Values estimated by a neural network for known or invented materials:

Sc3RuC4 on Si(110) | ML-r²SCAN with HSE06 band edges (remark: this method failed a lab check) | electron injection barrier: 0.4 eV
Ca/c-BN(001) metal-semiconductor junction | ML-r²SCAN with HSE06 band edges (remark: this method failed a lab check) | electron injection barrier: 3.3 eV
CaGe on Ga2AsSb(110) | ML-r²SCAN with HSE06 band edges (remark: this method failed a lab check) | electron injection barrier: 0.0 eV
CaAl2 on 4H-SiC(000-1) | ML-r²SCAN with HSE06 band edges (remark: this method failed a lab check) | electron injection barrier: 1.9 eV